Predictions of a model fitted to DFT for possibly hypothetical materials (not simulated directly).

a-Al–Ge–S (29 at.% Al, 39 at.% Ge and 32 at.% S)
functional: ML-DFT-r2SCAN
remark: a learned potential made the glass
static relative permittivity: 14.6

a-In–As–Te–S (7 at.% In, 12 at.% As, 49 at.% Te and 32 at.% S)
functional: ML-DFT-r2SCAN
remark: a learned potential made the glass
static relative permittivity: 24.4

amorphous Ta89Zr6Hf5 oxide
functional: ML-DFT-r2SCAN
remark: a learned potential made the glass
static relative permittivity: 19.3

a-HfTaSiOx (Hf:Ta:Si = 49:26:25)
functional: ML-DFT-r2SCAN
remark: a learned potential made the glass
static relative permittivity: 13.2

amorphous Se68Sb32 oxide
functional: ML-DFT-r2SCAN
remark: a learned potential made the glass
static relative permittivity: 11.5

a-YZrHfOx (Y:Zr:Hf = 46:38:16)
functional: ML-DFT-r2SCAN
remark: a learned potential made the glass
static relative permittivity: 21.0

a-Zr-Hf-Al-O-N (cation ratio Zr:Hf:Al = 61:27:12, N/(N+O) = 0.3)
functional: ML-DFT-r2SCAN
remark: a learned potential made the glass
static relative permittivity: 24.4

a-TiNbSrOx (Ti:Nb:Sr = 42:37:21)
functional: ML-DFT-r2SCAN
remark: a learned potential made the glass
static relative permittivity: 23.1